Estimated by a model fitted to DFT

Within estimated HSE06, aluminum at a titanium site paired with germanium on the titanium site in rutile TiO2 is found to have a binding energy (positive if they attract) (Al_Ti(-1) + Ge_Ti(0) → Al_Ti–Ge_Ti(-1)) of -0.05 eV.
Within ML-predicted HSE06, Na on Al's site next to Te on O's site in alpha-Al2O3 [R-3c] is found to have a complex binding energy, Na_Al(-2) + Te_O(+1) → Na_Al–Te_O(-1) of 1.87 eV.
A lithium atom at an interstitial site beside tellurium on the germanium site in alpha-Ge was studied in estimated HSE06, where its binding energy, neutral complex from neutral partners equals 0.06 eV.
A nearest-neighbor pair of Si on the Be site and substitutional F on the O sublattice in alpha-BeO was studied in ML-HSE06 (remark: shallow levels aren't counted), where its location of ε(+3/+1) above the valence band edge equals 4.74 eV.
Al on the W sublattice next to the Fe interstitial in bulk 2H-WS2 was studied in ML-estimated HSE06, where its defect-pair binding energy for Al_W(-1) + Fe_i(+1) → Al_W–Fe_i(0) equals 1.94 eV.
Na on Cu's site next to Si on Cu's site in cuprite Cu2O was studied in ML-predicted HSE06, where its binding energy (positive if they attract) (Fermi level at mid-gap) equals 0.26 eV.
The first-neighbour pair formed by P at a site normally held by O and one N atom in place of a host O atom in rutile SnO2 was studied in ML-predicted HSE06, where its defect-pair binding energy for N_O(0) + P_O(+2) → N_O–P_O(+2) equals 2.71 eV.
Substitutional Ta on the Ga site as a nearest neighbour of Ge on the Ga sublattice in zinc-blende GaSb was studied in ML-estimated HSE06, where its energy lowering upon pairing, Ge_Ga(+1) + Ta_Ga(0) → Ge_Ga–Ta_Ga(+1) equals 0.03 eV.
Within ML-predicted r²SCAN, vanadium hopping between interstitial positions in monoclinic zirconium oxide (q=+5) is found to have a migration barrier of 2.04 eV.
Within estimated HSE06, a single Li interstitial with a single Cu interstitial as its nearest neighbour in diamond cubic Si [Fd-3m] is found to have a binding energy (positive if they attract) (Fermi level at the conduction band's bottom) of 0.41 eV.
Within surrogate HSE06, Cd at a site normally held by Mg with the Cd-on-Mg substitution as its nearest neighbour in rock-salt MgO is found to have a neutral complex dissociation energy of 0.02 eV.
Within ML-HSE06, Be on the Si sublattice next to a single C atom replacing N in orthorhombic Si2N2O is found to have a binding energy of the neutral pair of 1.32 eV.
Within surrogate r2SCAN, C_Si with a neighbouring V_Si in NiSi2 [Fm-3m] (fluorite-type) is found to have a rate-limiting migration barrier of 1.53 eV.
As at an In site next to an extra, interstitial C atom in zinc-blende InP was studied in ML-HSE06, where its charge-conserving binding energy for As_In(0) + C_i(0) → As_In–C_i(0) equals 1.53 eV.
Interstitial Cl beside Na substituting for Zn in B4 ZnO was studied in surrogate HSE06, where its pair binding energy for a Fermi level at mid-gap equals 0.92 eV.
Within ML-predicted r2SCAN, mobile interstitial Mo, q = +1 in Ga2O3 [C2/m] (β-phase) is found to have a hopping barrier for long-range diffusion of 0.8 eV.